Approximate values from a learned model for materials that may not exist (not simulated directly):

Calculations on CaMgGa4O8 [P2_1/m] with ML-HSE06 yield a predicted electronic band gap of 4.52 eV. Calculations on an interstitial H atom in Y2Mo4O15 [P2_1/c] with ML-DD-RSH-CAM (remark: further charges may be stable) yield a (+/0) charge transition level above the VBM of 4.67 eV. Calculations on the neutral Pa vacancy in PaZrSe4 [C2/m] (Pa-rich) with ML-r²SCAN+rVV10 yield an energy of formation of 4.00 eV. Calculations on the (010) surface of C4V2F12 [P21/c] with ML-r²SCAN+rVV10 yield an E_surf of 0.27 J/m². With ML-r²SCAN, we obtain for CsScW2O8 [P1] (at 300 K) a lattice thermal conductivity without isotope scattering of 1.23 W/(m K). With ML-r²SCAN+rVV10, we obtain for a neutral Ag vacancy in CsAgAl2Br8 [P-3] (Ag-rich) an energy of formation of 1.49 eV. Calculations on the junction between InP and MgS0.8125Se0.125Te0.0625, coherently strained to (001)-oriented Zn0.5625Cd0.4375Se with ML-HSE06 with spin–orbit coupling (remark: this method failed a lab check) yield a conduction band offset ΔEc (positive if lower in InP) of 0.86 eV. Calculations on SmZrN2 [R-3m] with ML-r²SCAN (remark: 4f levels left out) yield a predicted electronic band gap of 0.00 eV.